A fitted model's guesses

At the ML-r²SCAN level, orthorhombic CoAs$_2$Te$_4$ [Pnma] shows an estimated band gap E$_g$ of 0.00 eV.

According to ML-r²SCAN, largely disordered BaLa in contact with SiO$_2$ (remark: a learned potential made the glass; this method failed a lab check) has an effective workfunction Φ$_{eff}$ of 2.83 eV.

At the ML-r2SCAN+rVV10 level, a $\mathrm{V_{B}}^{0}$ center in orthorhombic Fe$_{12}$Ni$_{12}$BP$_{11}$ [Cmmm] (B-rich limit) shows an energy of formation of 0.63 eV.

According to ML-r2SCAN+rVV10, the tetragonal Mn$_3$Fe$_6$Ge$_2$Te$_{11}$ (112) surface [P4$_2$/mmc] has a surface energy of 0.46 J/m^2.

At the ML-r2SCAN with HSE06's shift level, amorphous B49Al44Y7 oxynitride with 30% N (remark: a learned potential made the glass; this method failed a lab check) shows an estimated E$_g$ (Tauc) of 5.12 eV.

According to ML-r2SCAN+U, triclinic SrScO$_4$ [P1] has an estimated band gap E$_g$ of 1.20 eV.

At the ML-r²SCAN level, the Ge(001)/Nb$_3$Sn interface shows an interface energy per unit area of 0.59 J/m^2.

According to ML-r²SCAN, orthorhombic Cd$_2$Pa$_2$O$_7$ [Cmmm] has a conduction-band effective mass of 1.12 m_0.